Surrogate-model predictions

DyH2(111) [Fm-3m]/Al(111) [Fm-3m] interface by surrogate r²SCAN+rVV10 → work of separation (WoS) 1.52 J m⁻²
P42/mnm V8N(100) on Fm-3m TaN(100) by surrogate r²SCAN+rVV10 → work of separation (WoS) 4.27 J m⁻²
SrHfO3(010) [Pnma]/SrS2(112) [I4/mcm] interface by surrogate r²SCAN+rVV10 → work of separation (WoS) 1.19 J m⁻²
CrO2(110) [P4_2/mnm]/As2Se3(010) [P2_1/c] interface by surrogate r²SCAN+rVV10 (remark: this method failed a lab check: work of separation) → work of separation (WoS) 0.72 J m⁻²
YSi2(001) [I4_1/amd]/IrO2(110) [P4_2/mnm] interface by surrogate r²SCAN+rVV10 → work of separation (WoS) 3.42 J m⁻²
Pt3Si(110) [C2/m]/Gd2BiO2(103) [I4/mmm] interface by surrogate r²SCAN+rVV10 → work of separation (WoS) 1.93 J m⁻²
Pmn21 Cu3PSe4(010) on P63/m PrBr3(10-10) by surrogate r²SCAN+rVV10 → work of separation (WoS) 0.22 J m⁻²
IrGe(001) [Pnma]/KYS2(0001) [R-3m] interface by surrogate r²SCAN+rVV10 (remark: this method failed a lab check: work of separation) → work of separation (WoS) 0.38 J m⁻²
Ta2GaC(0001) [P6_3/mmc]/In6WO12(11-20) [R-3] interface by surrogate r²SCAN+rVV10 (remark: this method failed a lab check: work of separation) → work of separation (WoS) 3.21 J m⁻²
RhSi(110) [P2_13]/Pd3S(110) [Cmcm] interface by surrogate r²SCAN+rVV10 → work of separation (WoS) 3.34 J m⁻²
Co2Al9(001) [P2_1/c]/CuI(110) [F-43m] interface by surrogate r²SCAN+rVV10 (remark: this method failed a lab check: work of separation) → work of separation (WoS) 1 J m⁻²
Ni3Ge(111) [Pm-3m]/Cs(110) [Im-3m] interface by surrogate r²SCAN+rVV10 → work of separation (WoS) 1.13 J m⁻²
Sb(0001)–HfN(001) (rock salt type) interface by surrogate r²SCAN+rVV10 (remark: this method has passed no lab check, and failed one on pairs that react) → interfacial cleavage energy 1.24 J m⁻²
Im-3 CoSb3(110) on I-42d AgInTe2(110) by surrogate r²SCAN+rVV10 → work of separation (WoS) 0.95 J m⁻²
Ti2AlN(0001) [P6_3/mmc]/Ta(110) [Im-3m] interface by surrogate r²SCAN+rVV10 → work of separation (WoS) 5.23 J m⁻²
NbGa3(001) [I4/mmm]/LuIr2(110) [Fd-3m] interface by surrogate r²SCAN+rVV10 → work of separation (WoS) 4.15 J m⁻²